Estimated by a model fitted to DFT

Compound, Symmetry, System, Functional, Result
monoclinic ZrO2, "P21/c, monoclinic", chlorine–niobium complex (Cl(i)–Nb(Zr)), ML-predicted HSE06, binding energy (positive if they attract) (Fermi level at the host's own trapped hole's level) -0.26 eV
sinoite (Si2N2O), -, manganese–cadmium complex (Mn(i)–Cd(Si)), ML-predicted HSE06, binding energy (positive if they attract) (Cd_Si(-1) + Mn_i(+2) → Cd_Si–Mn_i(+1)) 2.9 eV
beta-Si3N4, -, sodium–magnesium complex (Na(Si)–Mg(Si)), ML-estimated HSE06, binding energy (positive if they attract) (Fermi level at the conduction band's bottom) -2.48 eV
C, Fd-3m, "interstitial Li next to interstitial vanadium (V, which isn't a vacancy)", estimated HSE06, binding energy (positive if they attract) (Li_i(0) + vanadium_i(-1) → Li_i–vanadium_i(-1)) 2.95 eV
monoclinic HfO2, -, vacancy–phosphorus complex (V(O)–P(O)), ML-estimated HSE06, binding energy (positive if they attract) (P_O(+1) + v_O(+2) → P_O–v_O(+3)) 0.88 eV
wurtzite GaN, P63mc, Li on Ga's site next to Ti on Ga's site, ML-HSE06, binding energy (positive if they attract) (Li_Ga(-2) + Ti_Ga(+1) → Li_Ga–Ti_Ga(-1)) 1.26 eV
ZnTe, F-43m, F on Te's site next to Sr on Zn's site, estimated HSE06, binding energy (positive if they attract) (F_Te(-1) + Sr_Zn(0) → F_Te–Sr_Zn(-1)) 1.03 eV
α-Al2O3, "R-3c, rhombohedral", fluorine–zinc complex (F(i)–Zn(Al)), estimated HSE06, binding energy (positive if they attract) (Fermi level at the valence band's top) 0.09 eV